crystal & symmetry & system & method & remark & result \\
\hline
HgZnAs$_{2}$ & P4$_{2}$/m & interchange of one Hg atom and one Zn atom, charge: 0 & ML-DFT (r2SCAN) & - & total energy change on exchanging the positions of two nearby atoms 0.57 eV \\
Ru$_{2}$ZrPb & Fm$\bar{3}$m & - & ML-hybrid DFT (HSE06) & - & estimated energy band gap 0.00 eV \\
Y$_{16}$In$_{3}$NiRh$_{4}$ & C2 & - & ML-DFT (r2SCAN) & - & intrinsic resistivity at 300 K 225 μΩ·cm \\
Sc$_{3}$RuC$_{4}$/Si(110) stack & - & - & ML-r2SCAN with HSE06 band edges & this method failed a lab check & n-type Schottky barrier 0.41 eV \\
MgBeSeS & I2$_{1}$3 & (111) face & ML-r2SCAN+rVV10 & - & E$_{vac}$ − E$_{VBM}$ 6.15 eV \\
Os$_{5}$AlSi$_{4}$ & P4/mmm & interchange of one Os atom and one Al atom, charge: 0 & ML-DFT (r2SCAN) & - & total energy change on exchanging the positions of two nearby atoms 2.55 eV \\
CdGaPTe & P21/c & P on Te's site & ML-hybrid DFT (HSE06) & further charges may be stable & (+/0) charge transition level above the VBM 0.01 eV \\
Mg$_{5}$Ag$_{2}$ & Ibam & interchange of one Ag atom and one Mg atom, charge: 0 & ML-DFT (r2SCAN) & - & total energy change on exchanging the positions of two nearby atoms 0.42 eV \\
Pt$_{2}$Au$_{2}$ZrO$_{5}$ & P$\bar{3}$m1 & - & ML-DFT (r2SCAN) & without LO-TO splitting & highest Γ-point phonon frequency 712 cm-1 \\
α-Ge$_{3}$N$_{4}$(10$\bar{1}$0)/cubic TiNiSn(110) junction & - & - & ML-r2SCAN+rVV10 with HSE06 band edges & - & VBO (Ge$_{3}$N$_{4}$ relative to TiNiSn) -1.48 eV \\
Fm-3m KF(100) on I-43d Sc4C3(110) & - & - & ML-r2SCAN+rVV10 & this method failed a lab check & separation work 0.79 J/m² \\
Hf$_{3}$Al/amorphous ZrO$_{2}$ interface & - & - & ML-DFT (r2SCAN) & a learned potential made the glass; this method failed a lab check & EWF 3.71 eV \\
Ba$_{18}$La$_{6}$Zn$_{20}$Ir$_{3}$Pd & Cmmm & - & ML-DFT (r2SCAN) & - & E$_{f}$ -0.26 eV atom⁻¹ \\
Ba$_{2}$SrC$_{6}$F$_{5}$ & P$\bar{6}$m2 & - & ML-DFT (r2SCAN) & - & estimated energy band gap 0.00 eV \\
Pnna BiTaO4(110) on Fddd Sc2Se3(001) & - & - & ML-r2SCAN+rVV10 with HSE06 band edges & - & VBO (BiTaO$_{4}$ relative to Sc$_{2}$Se$_{3}$) -2.49 eV \\
amorphous Al$_{0.9}$Si$_{0.1}$O$_{1.55}$ on top of GaSb & - & - & ML-r2SCAN with hybrid band edges & a learned potential made the glass; this method failed a lab check & electron tunneling barrier 2.53 eV \\